Q: What does an ML model of a learned potential give for amorphous GaSiSeS (atomic ratio Ga:Si:Se:S = 17:5:57:21)?
A: The density is 3.73 g/cm³.

Q: What does ML-r²SCAN give for Fr4Na2Sn3Pb3Cl18 (space group P-1)?
A: The electronic permittivity is 3.61.

Q: What does ML-r2SCAN+rVV10 give for ordered Mg0.5Zn0.5Te (space group I-42d) (T = 300 K)?
A: The isotopically pure lattice thermal conductivity is 11.7 W/(m K).

Q: What does ML-r²SCAN give for SrCrTeO6 (space group P-31c)?
A: The electronic permittivity is 4.11.

Q: What does ML-r²SCAN give for the (1 1 -1) surface of ZnInGaON2 (space group Cc)?
A: The surface energy is 1.46 J/m2.

Q: What does ML-HSE06 + spin-orbit coupling give for the interface of GaAs1−xPx (x = 0.125) with GaxAl1−xAs (x = 0.4375), coherently strained to (001)-oriented GaAs (remark: this method failed a lab check)?
A: The electron barrier from the first layer into the second is 0.26 eV.

Task: estimate the ML-r2SCAN+rVV10 result for Cs2Cd2Se2S (space group C2/m).
Answer: hole mass 1.32 m_e

Q: What does an ML model of a learned potential give for amorphous Si57Al34Ti9 oxide?
A: The density is 2.41 g/cm³.

Q: What does ML-DD-RSH-CAM give for the point defect V_O in ThNb3O6 (space group R-3) (remark: further charges may be stable)?
A: The transition level above valence band (0/-1) is 1.53 eV.

Q: What does ML-DD-RSH-CAM give for the point defect C_O in K2Na4Be2O5 (space group P4_2/mnm) (remark: further charges may be stable)?
A: The transition level above valence band (0/-1) is 5.54 eV.

Task: estimate the ML-r2SCAN+rVV10 result for the (1 1 2) surface of Sc2SbTe3 (space group P2_1/m).
Answer: work function 4.74 eV

Task: estimate the ML-HSEsol result for Cs16Ag7Gd8InBr48 (space group I4/m).
Answer: predicted band gap 3.22 eV

Task: estimate the ML-GGA-PBEsol result for Pd3AgBi (space group P2_1/m).
Answer: resistivity at 300 K 14.5 μΩ cm

Task: estimate the ML-r²SCAN result for NaHgPS4 (space group P1) (remark: without LO-TO splitting).
Answer: highest zone-center phonon 570 cm-1

Q: What does ML-r²SCAN give for the (0 1 -1) surface of SrCa2Ge3O9 (space group P-1)?
A: The surface energy is 0.80 J/m2.

Task: estimate the ML-r²SCAN result for Mg2Ga2CoSiMo (space group P4/mmm).
Answer: bulk modulus 108 GPa

Q: What does ML-r²SCAN give for Ir2Si in contact with AlN (000-1)?
A: The interface energy is 1.81 J/m².

Task: estimate the ML-r²SCAN result for Nb6Si5 (space group Ibam).
Answer: resistivity at 300 K 113 μΩ cm

Q: What does ML-r2SCAN+rVV10 give for the (1 0 0) surface of AsSeH (space group P2_12_12_1)?
A: The surface energy is 0.19 J/m2.

Q: What does ML-HSE give for Ba5GeN2 (space group C2/c)?
A: The predicted band gap is 0.14 eV.

Task: estimate the ML-r²SCAN result for Al alloyed with B (T = 500 K).
Answer: free energy of segregation to grain boundaries -0.84 eV

Task: estimate the ML-r²SCAN result for the (0001) surface of Rb3MgCd2F9 (space group P-3m1) (from the bulk band edges).
Answer: ionization potential 6.72 eV

Q: What does an ML model of a dielectric-dependent hybrid + spin-orbit coupling give for the interface of SrxPb1−xTiO3 (x = 0.5) with LaScO3, coherently strained to (001)-oriented Ba0.5Sr0.5HfO3 (remark: this method failed a lab check)?
A: The electron barrier from the first layer into the second is 2.60 eV.

Task: estimate the ML-r²SCAN result for K3Ta2TcO8F (space group P4/mmm) (T = 300 K).
Answer: isotopically pure lattice thermal conductivity 7.8 W/(m K)